Machine-learning estimates for possibly hypothetical materials

Compound  Symmetry  System  Theory  Remark  Result
ZnTe(001)–YH2 interface  -  -  ML-r2SCAN with HSE06 band edges  this method failed a lab check  barrier height ΦBn 0.62 eV
Ge0.07Sb0.22S0.71 glass  -  -  ML-r2SCAN+D3  a learned potential made the glass  E_form -0.13 eV atom⁻¹
AlN(000-1)–ZrGa interface  -  -  ML-DFT-r2SCAN  -  interface energy per unit area 2.06 J/m^2
V4As3 on GaN(0001)  -  -  ML-r2SCAN with HSE06 band edges  this method failed a lab check  barrier height ΦBn 0.76 eV
amorphous S61Ta26Y13 oxynitride with 31% N  -  -  ML-DFT-r2SCAN  a learned potential made the glass  estimated electronic band gap taking tail states into account 2.44 eV
Hf2Bi  P42/mnm  (100) surface  ML-DFT-PBEsol  -  γ_surf 1.15 J/m^2
junction between CdS and In0.4375Al0.5625As0.75P0.25, (001) orientation, at the in-plane lattice constant of AlP  -  -  ML-HSE06+SOC  this method failed a lab check  ΔEc (In0.4375Al0.5625As0.75P0.25 relative to CdS) 0.65 eV
H-terminated diamond(111)–CoGa3 interface  -  -  ML-DFT-r2SCAN  -  interface energy per unit area 0.00 J/m^2
Ga3 Pt18 Ta2 Ti1  P-3  -  ML-DFT-r2SCAN  -  formation energy from the elements -0.66 eV atom⁻¹
diamond(001)–TiNi interface  -  -  ML-DFT-r2SCAN  -  interface energy per unit area 2.85 J/m^2
antiperovskite Rb3OBr  -  -  ML-r2SCAN+rVV10  -  formation energy from the elements -1.44 eV atom⁻¹
Ga2 O7 Rb2 Sb2  P-3m1  at 300 K  ML-DFT-r2SCAN  -  isotopically pure lattice thermal conductivity 1.91 W/m·K
LiTi3O2  P63/mmc  -  ML-DFT-r2SCAN  -  estimated electronic band gap 0.00 eV
Ti0.68Ge0.22Y0.1O1.95 glass  -  -  ML-r2SCAN with HSE06's shift  a learned potential made the glass; this method failed a lab check  estimated Tauc gap 4.19 eV
Ho2Ge2Ga  Cmmm  (010) surface  an ML model of the study of adsorption in HSE06 (starting from r2SCAN's structures)  -  ΔE_N* (HSE06) -0.42 eV
CuSn2Ac3S  Pm  -  ML-r2SCAN+rVV10  -  estimated electronic band gap 0.00 eV
La2PtO5  P21/c  -  ML-DFT-HSE06  -  estimated electronic band gap 2.87 eV
Nb3Ga2Co7Si28  Fm-3m  Si migration by the interstitial mechanism, path: the easiest  ML-r2SCAN on a learned potential's paths  -  diffusion energy barrier 1.38 eV
Ba3 Se1 Te2  P-3m1  barium-site vacancy, in the growth that favours it most  ML-r2SCAN+rVV10 with HSE06 band edges  further charges may be stable  formation energy (EF = Eg/2) 1.53 eV
Hf2 Pd1 Pt3  P4mm  (102) slab  ML-DFT-r2SCAN  -  γ_surf 2.01 J/m^2
O7 Ta2 Zn2  C2/m  (010) slab  ML-DFT-r2SCAN  -  valence band maximum below the vacuum level 7.38 eV
Ba3 Li1 Mo1 O9 Ru1  P-3m1  -  ML-r2SCAN+U and HSE06  -  high-frequency dielectric constant ε∞ 4.88
NaSbO3/K0.5Ag0.5Ta0.75Sb0.25O3 on SrTiO3(001)  -  -  an ML model of a dielectric-dependent hybrid+SOC  this method failed a lab check  ΔEc (K0.5Ag0.5Ta0.75Sb0.25O3 relative to NaSbO3) 1.34 eV
P2 Sr1 Zn2  P-3m1  substitutional lithium impurity at the strontium site  ML-r2SCAN+rVV10 with HSE06 band edges  further charges may be stable  charge-state transition level (0/-) referenced to the VBM 0.01 eV